Machine-learning estimates, not calculations

Calculations on BeS(110) deposited on cubic CdS(110) with ML-estimated r2SCAN+rVV10 yield a work of separation per unit area of 0.33 J/m^2.
With ML-estimated r2SCAN+rVV10, we obtain for Fm-3m Ni(100) on Pnma TaVO5(100) (remark: this method failed a lab check: work of separation) a work of separation per unit area of 0.76 J/m^2.
With ML-estimated r2SCAN+rVV10, we obtain for Rh(111) deposited on YGe(001) a work of separation per unit area of 3.39 J/m^2.
Calculations on YB12(100) deposited on ThN(100) with ML-estimated r2SCAN+rVV10 yield a work of separation per unit area of 3.27 J/m^2.